Surrogate-model predictions

[ML-r²SCAN] MgO in Fm-3m, vacancy-assisted diffusion of substitutional Cl on O sites, rock-salt, singly positive: migration barrier = 4.81 eV
[ML-estimated HSE06] zircon-type HfSiO4, vacancy–Y defect pair (V(Hf)–Y(Hf)): pairing energy (positive if bound) for (Y(Hf)-V(Hf))[-3] formed from Y(Hf)[-1] + V(Hf)[-2] = -0.38 eV
[ML-predicted HSE06] cuprite Cu2O, Ti–Na defect pair (Ti(Cu)–Na(Cu)) (remark: shallow levels aren't counted): trap depth E_c − E_t (0/+1) = 0.18 eV
[ML-estimated r²SCAN] Si3N4 in P63/m, Hf migration by the interstitial mechanism, β-phase, charge +4: migration barrier = 0.8 eV
[estimated HSE06] zincite (ZnO), N–Ti defect pair (N(i)–Ti(Zn)) (remark: shallow levels aren't counted): trap level E_t − E_v (+1/+2) = 0.33 eV
[ML-estimated r²SCAN] SnO2 in P4_2/mnm, interstitial K diffusion, rutile, singly positive: migration barrier = 0.29 eV
[ML-predicted HSE06] C in Fd-3m, Be on C's site next to interstitial Cl: pairing energy (positive if bound) for (Be(C)-Cl(i))[0] formed from Be(C)[-1] + Cl(i)[+1] = 4.21 eV
[ML-HSE06] Si2N2O in Cmc2_1, S–P defect pair (S(O)–P(O)) (remark: shallow levels aren't counted): trap level E_t − E_v (0/+1) = 1.55 eV